magnesium zinc tungsten nitride (Mg₂ZnWN₄) [I-42m] was studied in ML-r²SCAN, where its CBM effective mass equals 0.7 m₀. Rb2WF6 [C2/m] was studied in ML-r2SCAN+U+rVV10, where its CBM effective mass equals 22 m₀. Cu₂Mg₁₈KAsO₂₂ [P3₁21] was studied in ML-r²SCAN, where its CBM effective mass equals 3 m₀. Within ML-r²SCAN, U₃Na₆Si₂N₁₁ [C2/m] is found to have a CBM effective mass of 9 m₀. Within ML-r²SCAN, lithium scandium hafnium nitride (Li₄ScHf₂N₅) [P2₁/m] is found to have a CBM effective mass of 0.6 m₀. YAl2O4F [Pbca] was studied in ML-r²SCAN, where its CBM effective mass equals 0.6 m₀. ZnInGaTe4 [I-4] was studied in ML-r2SCAN+rVV10, where its CBM effective mass equals 0.3 m₀. potassium lanthanum bismuth sulfide (K₃LaBi₂S₆) [C2/m] was studied in ML-r2SCAN+rVV10, where its CBM effective mass equals 0.7 m₀. bismuth tin oxide (Bi₂SnO₆) [R3] was studied in ML-r2SCAN+U, where its CBM effective mass equals 1.1 m₀. Within ML-r2SCAN+rVV10, HgZnTe2 [Pna21] is found to have a CBM effective mass of 0.07 m₀. Within ML-HSE06 with spin-orbit coupling where it matters, over all directions, C₂₂H₃₀O₄S₂Si₂ [P-1] is found to have a CBM effective mass of 5 m₀. Cs₂GeAs₂ [Ibam] was studied in ML-r2SCAN+rVV10, where its CBM effective mass equals 1.2 m₀.